{"formula": "(101) Sm2MoMn2SnGe4 surface", "sg": "P-4m2", "xc": "ML-DFT-r2SCAN", "γ_surf [J m⁻²]": 1.1}
{"formula": "AuBaS2", "sg": "Cc", "case": "antisite Ba on the S sublattice (Ba_S)", "xc": "ML-r2SCAN with HSE06 band edges", "remark": "further charges may be stable", "donor level (+1/0) above Ev [eV]": 1.1}
{"formula": "LiAc2WO6", "sg": "P21/c", "case": "(20-1) surface, from the bulk band edges", "xc": "ML-DFT-HSE06", "ionization energy [eV]": 3.1}
{"formula": "Ag3AsS4", "sg": "Pmn21", "case": "C atom occupying an As lattice site (C_As)", "xc": "ML-r2SCAN with HSE06 band edges", "remark": "further charges may be stable", "donor level (+1/0) above Ev [eV]": 0.2}
{"formula": "Ca3Mg5Co3Si4", "sg": "P3", "xc": "ML-DFT-PBEsol", "room-temperature resistivity [μΩ cm]": 54}
{"formula": "(110) (XeCl2)8(PCl5)(ICl5)7 surface", "sg": "I4", "xc": "ML-r2SCAN+rVV10", "γ_surf [J m⁻²]": 0.1}
{"formula": "P63/mmc Mg(0001) grown on Pmn21 Cu2ZnSiS4(010)", "xc": "ML-r2SCAN+rVV10", "remark": "this method failed a lab check", "work of interfacial separation [J m⁻²]": 0.6}
{"formula": "Gd3Cd4Ga5Co", "sg": "Cm", "xc": "ML-r2SCAN, quasi-harmonic to first order", "r²SCAN orientation-averaged coefficient of linear thermal expansion at 300 K [ppm/K]": 16}
{"formula": "1T-TaS2 contact to 1L GeS", "xc": "ML-r2SCAN+rVV10", "unrelaxed work of adhesion [J m⁻²]": 0.3}
{"formula": "interface of LaAlO3 with Ba0.5Ca0.5Zr0.25Hf0.75O3, strained to KNbO3 (001)", "xc": "an ML model of a dielectric-dependent hybrid with spin–orbit coupling", "remark": "this method failed a lab check", "conduction band discontinuity ΔEc (positive if higher in Ba0.5Ca0.5Zr0.25Hf0.75O3) [eV]": 0.2}
{"formula": "NH4CH2O2N", "sg": "I212121", "xc": "ML-DFT-r2SCAN", "modulus of elasticity in shear [GPa]": 11}
{"formula": "(0001) KCd4SbP2 surface", "sg": "R-3m", "xc": "ML-r2SCAN+rVV10", "γ_surf [J m⁻²]": 0.5}
{"formula": "Al3Se4Cl", "sg": "P-1", "xc": "ML-r2SCAN+rVV10", "hole effective mass [m0]": 1.2}
{"formula": "Fm-3m LiF(100) on P-4m2 InGaAs2(100) [zincblende (110)]", "xc": "ML-r2SCAN+rVV10 with HSE06 band edges", "valence band discontinuity ΔEv (positive if higher in LiF) [eV]": -5.3}
{"formula": "Ag2Mg(SO4)2·16H2O", "sg": "P-1", "xc": "ML-r2SCAN+rVV10", "modulus of elasticity in shear [GPa]": 11}
{"formula": "amorphous Si93Mg7 oxynitride with 36% N", "xc": "ML-DFT-r2SCAN", "remark": "a learned potential made the glass", "energy of formation per atom [eV atom⁻¹]": -2.1}